Nb2O5(111) (B-type pentoxide type) with a Zr(0001) overlayer was studied in ML-r²SCAN+rVV10 with HSE06 band edges, where its electron barrier equals 0.34 eV.
Within ML-r²SCAN+rVV10 with HSE06 band edges, ZnWO4(010) (wolframite type) with a Ni(111) overlayer is found to have an electron barrier of 0.63 eV.
BeO(10−10) (wurtzite type) with a Pb(111) overlayer was studied in ML-r²SCAN+rVV10 with HSE06 band edges, where its electron barrier equals 4.94 eV.
Within ML-r²SCAN+rVV10 with HSE06 band edges, AlN(11−20) (wurtzite type) with a Sc(0001) overlayer is found to have an electron barrier of 2.22 eV.